tetragonal Be2TeO (P-4m2, #115) | ML-r2SCAN meta-GGA | maximum longitudinal piezoelectric strain coefficient 3.9 pC/N
cubic BaTe(100) grown on tetragonal Cu2ZnGeSe4(001) | ML-r2SCAN+rVV10 | d_min (film–substrate) 2.60 angstrom
monoclinic tin manganese oxide Sn7Mn4O15 (P21/c, #14) | ML-r2SCAN+U and HSE06 | total infrared intensity 21631 km/mol
tetragonal La4Si3O12 (I-42d, #122) | ML-HSE06 hybrid DFT | predicted smallest direct band-gap energy E_g,dir 6.48 eV